Machine-learning estimates, not calculations

Task: estimate the ML-r2SCAN+rVV10 result for Y<sub>3</sub>Ge<sub>4</sub>(001) deposited on PdSi(111).
Answer: interfacial work of separation 2.06 J/m²

Q: What does ML-r2SCAN+rVV10 give for V<sub>3</sub>Sb(100) deposited on TaAs<sub>2</sub>(10-1)?
A: The interfacial work of separation is 2.58 J/m².

Task: estimate the ML-r2SCAN+rVV10 result for Cmce Ga(100) on Fm-3m BaF2(110) (remark: this method failed a lab check: work of separation).
Answer: interfacial work of separation 0.38 J/m²

Q: What does ML-r2SCAN+rVV10 give for Rb<sub>3</sub>AuO(110) deposited on BaSiN<sub>2</sub>(010)?
A: The interfacial work of separation is 1.03 J/m².

Q: What does ML-r2SCAN+rVV10 give for KZnF<sub>3</sub>(100) deposited on RbLuS<sub>2</sub>(0001)?
A: The interfacial work of separation is 0.33 J/m².

Q: What does ML-r2SCAN+rVV10 give for TiC(100) deposited on PrMg(100)?
A: The interfacial work of separation is 2.09 J/m².

Task: estimate the ML-r2SCAN+rVV10 result for P6222 TaGe2(0001) on Cmcm TiSi2(010).
Answer: interfacial work of separation 3.45 J/m²

Q: What does ML-r2SCAN+rVV10 give for CuZn(110) on TiO2-ended BaTiO3(001) (cubic perovskite structure) (remark: this method failed a lab check: a work of adhesion's change between two substrates)?
A: The interfacial work of separation is 1.1 J/m².

Q: What does ML-r2SCAN+rVV10 give for PdTe(10-11) deposited on Ti<sub>3</sub>B<sub>4</sub>(001)?
A: The interfacial work of separation is 3.12 J/m².

Task: estimate the ML-r2SCAN+rVV10 result for P4/nmm ZrS(001) on P-421m BaTe3(001) (remark: this method failed a lab check: work of separation).
Answer: interfacial work of separation 0.48 J/m²

Task: estimate the ML-r2SCAN+rVV10 result for La(111) on PbWO4(001) (scheelite structure) (remark: this method failed a lab check: a work of adhesion's change between two substrates).
Answer: interfacial work of separation 1.41 J/m²

Q: What does ML-r2SCAN+rVV10 give for Cmcm TaB(111) on I4/mcm Zr2Si(101)?
A: The interfacial work of separation is 3.96 J/m².